Surrogate-model predictions for materials that may not exist:

We ran ML-r2SCAN+rVV10 on two-layer TaPd2Se3 (remark: this method failed a lab check) and found that its work of separation is 0.368 J/m².
When bilayer YSe3 is calculated with ML-r2SCAN+rVV10 (remark: this method failed a lab check), the work of separation is 0.372 J/m².
When bilayer TaCoTe4 is calculated with ML-r2SCAN+rVV10 (remark: this method failed a lab check), the work of separation is 0.357 J/m².
When two-layer CrGeI3 is calculated with ML-r2SCAN+rVV10 (remark: this method failed a lab check), the work of separation is 0.220 J/m².
When two-layer KBr3 is calculated with ML-r2SCAN+rVV10 (remark: this method failed a lab check), the work of separation is 0.230 J/m².
When two-layer CrSBr is calculated with ML-r2SCAN+rVV10 (remark: this method failed a lab check), the work of separation is 0.239 J/m².
We ran ML-r2SCAN+rVV10 on two-layer SnSe (remark: this method failed a lab check) and found that its work of separation is 0.494 J/m².
We ran ML-r2SCAN+rVV10 on two-layer ReSeS (remark: this method failed a lab check) and found that its work of separation is 0.333 J/m².
We ran ML-r2SCAN+rVV10 on two-layer MgBi2O4 (remark: this method failed a lab check) and found that its work of separation is 0.397 J/m².
When two-layer Li2TeO3 is calculated with ML-r2SCAN+rVV10 (remark: this method failed a lab check), the work of separation is 0.274 J/m².
We ran ML-r2SCAN+rVV10 on two-layer HfNCl (remark: this method failed a lab check) and found that its work of separation is 0.251 J/m².
We ran ML-r2SCAN+rVV10 on two-layer VS2Cl2 (remark: this method failed a lab check) and found that its work of separation is 0.223 J/m².
When two-layer As2S3 is calculated with ML-r2SCAN+rVV10 (remark: this method failed a lab check), the work of separation is 0.261 J/m².
When two-layer YHCl is calculated with ML-r2SCAN+rVV10 (remark: this method failed a lab check), the work of separation is 0.227 J/m².
When two-layer LaHI2 is calculated with ML-r2SCAN+rVV10 (remark: this method failed a lab check), the work of separation is 0.206 J/m².
We ran ML-r2SCAN+rVV10 on two-layer Nb3Br8 (remark: this method failed a lab check) and found that its work of separation is 0.235 J/m².